Learned estimates of DFT results for materials that may not exist (not first-principles results).

ML-r2SCAN predicts that Tb and Ni on each other's sites in NiInTbO4 [R3m] (charge: 0) has an energy cost of swapping two nearby atoms of 1.54 eV.
ML-r2SCAN+rVV10 gives the As_Mg–Mg_As double antisite in Mg3As2 [#164] (charge: 0) an energy cost of swapping two nearby atoms of 4.36 eV.
ML-r2SCAN predicts that the Cd_Yb–Yb_Cd double antisite in CsCl-type YbCd (charge: 0) has an energy cost of swapping two nearby atoms of 1.94 eV.
ML-r2SCAN+rVV10 gives the Hg_Mg–Mg_Hg double antisite in ordered Mg0.2Hg0.8S [#160] (charge: 0) an energy cost of swapping two nearby atoms of -0.13 eV.
ML-r2SCAN predicts that the Ni_Cu–Cu_Ni double antisite in NiCu [#62] (charge: 0) has an energy cost of swapping two nearby atoms of 0.06 eV.
ML-r2SCAN gives the Cu_Sr–Sr_Cu double antisite in Y2Cu2Sr [#127] (charge: 0) an energy cost of swapping two nearby atoms of 2.02 eV.
ML-r2SCAN predicts that the Sr_As–As_Sr double antisite in SrPd2As2 [#123] (charge: 0) has an energy cost of swapping two nearby atoms of 3.26 eV.
ML-r2SCAN predicts that the K_S–S_K double antisite in KNd(SO4)2 [#2] (charge: 0) has an energy cost of swapping two nearby atoms of 6.50 eV.
ML-r2SCAN predicts that the Ni_Cu–Cu_Ni double antisite in Sc2Ni2Cu3 [#63] (charge: 0) has an energy cost of swapping two nearby atoms of 0.08 eV.
ML-r2SCAN+rVV10 predicts that the Sn_Sc–Sc_Sn double antisite in Sc3Sn5S12 [#230] (charge: 0) has an energy cost of swapping two nearby atoms of 0.23 eV.
ML-r2SCAN gives the Se_Y–Y_Se double antisite in KY(SeO4)2 [#12] (charge: 0) an energy cost of swapping two nearby atoms of 2.87 eV.
ML-r2SCAN predicts that the Ba_Al–Al_Ba double antisite in BaAl4Se7 [#31] (charge: 0) has an energy cost of swapping two nearby atoms of 3.34 eV.
ML-r2SCAN gives the In_Nb–Nb_In double antisite in NbIn2 [#141] (charge: 0) an energy cost of swapping two nearby atoms of 1.79 eV.
ML-r2SCAN+rVV10 predicts that the Sn_Am–Am_Sn double antisite in Am2SnS5 [#55] (charge: 0) has an energy cost of swapping two nearby atoms of 1.42 eV.
ML-r2SCAN+rVV10 gives the Se_Tl–Tl_Se double antisite in TlV5Se8 [#12] (charge: 0) an energy cost of swapping two nearby atoms of 3.11 eV.
ML-r2SCAN predicts that the Ni_La–La_Ni double antisite in La3NiO7 [#2] (charge: 0) has an energy cost of swapping two nearby atoms of 2.98 eV.